Task: estimate the ML-HSE06 result for monoclinic Rb3MoF6 [P2_1/c].
Answer: predicted energy gap 3.9 eV

Q: What does ML-HSEsol give for Ca7Ag16CdS16 [P-3m1]?
A: The predicted energy gap is 1.7 eV.

Task: estimate the ML-DD-r²SCANH with spin-orbit coupling result for Sr2GdCu2NbO8 [P-1].
Answer: predicted energy gap 3.1 eV

Q: What does ML-HSE06 give for RbBiBeF6 [P21/m]?
A: The predicted energy gap is 6.8 eV.

Task: estimate the ML-HSE06 result for orthorhombic MnInAlF6 [Pmc2_1].
Answer: predicted energy gap 4.4 eV

Q: What does ML-G0W0 with spin-orbit coupling give for rhombohedral BeAlSbS [R3m]?
A: The predicted energy gap is 1.2 eV.

Task: estimate the ML-HSE06 result for cubic Fe2ZnSn [Fm-3m].
Answer: predicted energy gap 0.0 eV

Q: What does ML-HSE06 give for monoclinic Mo3O2S4 [Cm]?
A: The predicted energy gap is 1.6 eV.

Q: What does ML-HSE06 give for cubic SrCaMnH6 [Fm-3m]?
A: The predicted energy gap is 2.4 eV.

Q: What does ML-HSE06 give for monoclinic Ca2Ge4P4Pb5O27 [Cc]?
A: The predicted energy gap is 5.0 eV.

Q: What does ML-HSEsol give for Cs2WO2F4 [Cm]?
A: The predicted energy gap is 5.9 eV.

Q: What does ML-HSE06 give for rhombohedral Sr3AgPtO6 [R-3c]?
A: The predicted energy gap is 0.0 eV.

Q: What does ML-HSE06 give for PrHf2O [Cmcm] (remark: 4f levels left out)?
A: The predicted energy gap is 0.0 eV.

Task: estimate the ML-HSE06 result for tetragonal Ba6Sr3Ca4Al3Ni8O36 [P4/mmm].
Answer: predicted energy gap 0.0 eV

Q: What does ML-HSE06 give for monoclinic BaPb2NdAlTi3O12 [C2/c] (remark: 4f levels left out)?
A: The predicted energy gap is 3.2 eV.

Q: What does ML-HSE06 give for monoclinic K2YNpS4 [P2/m]?
A: The predicted energy gap is 1.6 eV.